1. Al2 Mg1 Rh2 Ti5 Zn1 (P4/mbm): ML-DFT (r2SCAN) shear elastic modulus 63 GPa
2. amorphous As47Al35B18 oxynitride with 19% N: ML-DFT (r2SCAN) (remark: a learned potential made the glass) ε_s 8.4
3. BaSnO3/PbHfO3 on KTaO3(001): an ML model of a dielectric-dependent hybrid with spin–orbit coupling (remark: this method failed a lab check) valence-band offset (BaSnO3 minus PbHfO3) -1.32 eV
4. LuN (100) grown on trigonal SiO2 (10-10), fit 2: ML-r2SCAN+rVV10 with HSE06 band edges valence-band offset (LuN minus SiO2) 3.30 eV
5. amorphous Hf67Si13As20: ML-r2SCAN with HSE06's shift (remark: a learned potential made the glass; this method failed a lab check) predicted Tauc optical gap 2.85 eV
6. MgCl2·2H2O (C2/m): ML-r2SCAN+rVV10 shear elastic modulus 12.0 GPa
7. Ta (110) coating on ZnO (11−20) (wurtzite structure): ML-r2SCAN+rVV10 (remark: this method failed a lab check) work of separation W_sep 2.84 J m-2
8. TiSnO4 (Pc): ML-DFT (r2SCAN) formation energy from the elements -2.58 eV atom⁻¹